ML-r²SCAN predicts that amorphous SiO2/HfO2 with a mixed-oxide dipole layer (75% Ga, 25% Ca) (remark: a learned potential made the glass; this method failed a lab check; the HfO2 is largely crystalline) has a Vt shift of -0.215 V.
ML-r²SCAN predicts that amorphous SiO2/HfO2 with a mixed-oxide dipole layer (75% P, 25% Nb) (remark: a learned potential made the glass; this method failed a lab check; the HfO2 is largely crystalline) has a Vt shift of -0.473 V.
ML-r²SCAN predicts that amorphous SiO2/HfO2 with an oxide layer of 75% Na and 25% Ba (remark: a learned potential made the glass; this method failed a lab check; the HfO2 is largely crystalline) has a Vt shift of -1.575 V.
ML-r²SCAN gives amorphous SiO2/HfO2 with a mixed-oxide dipole layer (50% Al, 50% Mg) (remark: a learned potential made the glass; this method failed a lab check; the HfO2 is largely crystalline) a Vt shift of -0.129 V.